amorphous La59Si37Ta4 oxynitride with 40% N / ML-r²SCAN (remark: a learned potential made the glass) / estimated Eg including tail states: 2.9 eV
amorphous Ge–Sb–Se (48 at.% Ge, 13 at.% Sb and 39 at.% Se) / ML-r2SCAN+D3 (remark: a learned potential made the glass) / estimated bandgap energy with band tails omitted: 1.2 eV
amorphous Ge–Se–S (6 at.% Ge, 35 at.% Se and 59 at.% S) / ML-r2SCAN+D3 (remark: a learned potential made the glass) / estimated bandgap energy with band tails omitted: 2.1 eV
amorphous Sb95Y5 oxide / ML-r²SCAN (remark: a learned potential made the glass) / estimated Eg including tail states: 2.4 eV
amorphous Si70Sr30 oxynitride with 8% N / ML-HSE (remark: a learned potential made the glass) / estimated Eg including tail states: 4.7 eV
amorphous GaSrAlON (32.9 at.% Ga, 8.7 at.% Sr, 4.1 at.% Al, 34.8 at.% O and 19.6 at.% N) / ML-r²SCAN (remark: a learned potential made the glass) / estimated Eg including tail states: 2.5 eV
amorphous Ge–Se–S (29 at.% Ge, 29 at.% Se and 42 at.% S) / ML-HSE (remark: a learned potential made the glass) / estimated bandgap energy with band tails omitted: 2.8 eV
amorphous Ga13Si12Te75 / ML-r2SCAN+D3 (remark: a learned potential made the glass) / estimated bandgap energy with band tails omitted: 1.0 eV